Machine-learning estimates, not calculations

Formula & Theory & Remark & Work of separation [J/m²] \\
\hline
CuPd(110) on NbSi2(0001) (C40 structure) & ML-estimated r²SCAN+rVV10 & this method has passed no lab check, and failed one on pairs that react & 3.98 \\
cubic HfB12 (110)/orthorhombic Li2PdO2 (001) & ML-estimated r²SCAN+rVV10 & this method failed a lab check: work of separation & 1.9 \\
hexagonal YSi2 (10-10)/B1 NdTe (100) & ML-estimated r²SCAN+rVV10 & - & 1.14 \\
Pnnm Zr2Se(010) on I-42d CuInS2(101) & ML-estimated r²SCAN+rVV10 & this method failed a lab check: work of separation & 2.28 \\
ε-Ni3N (0001)/β-Co (100) & ML-estimated r²SCAN+rVV10 & - & 4.28 \\
cubic Laves phase YRh2 (111)/zircon-type CaCrO4 (110) & ML-estimated r²SCAN+rVV10 & this method failed a lab check: work of separation & 1.77 \\
body-centered cubic Mo (111)/trigonal CaCd2P2 (10-11) & ML-estimated r²SCAN+rVV10 & this method failed a lab check: work of separation & 2.64 \\
hexagonal close-packed Os (0001)/hexagonal SrAg5 (0001) & ML-estimated r²SCAN+rVV10 & - & 3.05 \\
orthorhombic Ru5Si3 (110)/rhombohedral perovskite LaCuO3 (11-20) & ML-estimated r²SCAN+rVV10 & - & 3.12 \\
cubic Mo3Ga (110)/monoclinic ZrS3 (001) & ML-estimated r²SCAN+rVV10 & this method failed a lab check: work of separation & 2.28 \\
orthorhombic NbB (001)/orthorhombic Pd2B (010) & ML-estimated r²SCAN+rVV10 & - & 3.62 \\
CsCl-type TiTc (100)/rutile-type RuO2 (101) & ML-estimated r²SCAN+rVV10 & - & 4.49 \\
P63/mmc C(0001) on Pm-3m LaPd3(110) & ML-estimated r²SCAN+rVV10 & - & 0.76 \\
cubic TiC (100)/cubic PbS (111) & ML-estimated r²SCAN+rVV10 & this method failed a lab check: work of separation & 0.56 \\
cubic V3Si (100)/tetragonal TaP (103) & ML-estimated r²SCAN+rVV10 & - & 3.38 \\
kesterite-type Cu2ZnGeTe4 (001)/cubic GeTe (100) & ML-estimated r²SCAN+rVV10 & - & 0.75 \\
orthorhombic Ca2Ge (011)/cubic BaZrO3 (110) & ML-estimated r²SCAN+rVV10 & - & 0.98 \\
β-Co (111)/rhombohedral KLaS2 (0001) & ML-estimated r²SCAN+rVV10 & this method failed a lab check: work of separation & 0.4 \\
cubic MgAu (111)/tetragonal Y2BiO2 (101) & ML-estimated r²SCAN+rVV10 & - & 1.33 \\
P-3m1 Ni2In3(10-10) on Fm-3m Ca(111) & ML-estimated r²SCAN+rVV10 & - & 2.06 \\
hexagonal Ta2AlC (0001)/C54 RuAl2 (001) & ML-estimated r²SCAN+rVV10 & this method failed a lab check: work of separation & 4.67 \\
tetragonal YB4 (001)/tetragonal MoO2 (001) & ML-estimated r²SCAN+rVV10 & - & 3.48 \\
I41/a CaMoO4(001) on Fm-3m Cs2SnCl6(100) & ML-estimated r²SCAN+rVV10 & - & 0.23 \\
cubic PdCu3 (100)/orthorhombic GeS (100) & ML-estimated r²SCAN+rVV10 & this method failed a lab check: work of separation & 1.46 \\